Calculated results with some random noise added

formula & space group & system & method & remark & result \\
\hline
β-Ga2O3 & C2/m & Zn occupying one Ga site directly beside a single Ga interstitial & approximate HSE06 & - & binding energy (positive if they attract) (Fermi level at the conduction band's bottom) 0.77 eV \\
LaAlO3 & R-3c & migration of interstitial In, rhombohedral, charge +3 & approximate r2SCAN & The lowest form distorts the whole of the smaller supercell, so paths through it had only the larger one's lighter search & migration barrier (in all three dimensions) 1.27 eV \\
sapphire (Al2O3) & - & Zr on the Al sublattice and Zn at a site normally held by Al side by side & approximate HSE06 & - & neutral complex dissociation energy 6.21 eV \\
monoclinic HfO2 & - & Sn substituting for Hf and the Ca_Hf substitutional defect side by side & approximate HSE06 & the host may rearrange around Ca_Hf–Sn_Hf(0) & charge transition level (0/-2) below the conduction band minimum 4.62 eV \\
bixbyite In2O3 & Ia-3 & Hf occupying one In site in the first coordination shell of C occupying one O site & approximate HSE06 & - & binding energy (attraction positive) for C_O(+2) + Hf_In(+1) + 3 e⁻ → C_O–Hf_In(0) -0.59 eV \\
4H-SiC & - & empty C lattice site in the first coordination shell of Mg substituting for Si & approximate HSE06 & - & transition level for -1/-2 relative to the VBM 2.96 eV \\
Sc2O3 & Ia-3 & interstitial Li atoms [+1], bixbyite & approximate r2SCAN & - & long-range migration barrier (in all three dimensions) 0.96 eV \\
zircon, ZrSiO4 & - & Si vacancy & approximate HSE06 & the host may rearrange around v_Si(-1); v_Si can rearrange into a lower defect & -1/-4 charge-state transition energy above the VBM 3.03 eV \\